Compound, Symmetry, Method, Remark, Result
TaBa3O6, R-3, ML-r²SCAN, -, formation enthalpy -2.91 eV/atom
"P63/mmc CaIn2P2(0001) on Pm-3m LaMg(110), fit 4", -, ML-r²SCAN+rVV10, this method failed a lab check, W_sep 2.20 J m⁻²